Output of a DFT surrogate (not first-principles results):

Calculations on Lu10Ta12SeO43 [Cm] with ML-HSE06 yield an estimated band gap E_g of 2.83 eV.